Estimates, from a fitted model

Hint: Li$_{6}$NiF$_{8}$ has an ML-estimated temperature of fusion of 1066 K.